According to ML-r²SCAN, averaged at 300 K, over all directions, Li2BeSiS4 in I-4 has an average hole effective mass of 1.05 mₑ. According to ML-r²SCAN+U, CrSn2F6 in C2/c has a hole effective mass mp* of 14.4 mₑ. According to ML-DFT (r2SCAN), monoclinic Cu1 O6 Te2 Zn1 in P21/c has a hole effective mass mp* of 6.2 mₑ. At the ML-DFT (r2SCAN) level, CsHfNiAgF8 in P21 shows a hole effective mass mp* of 27.4 mₑ.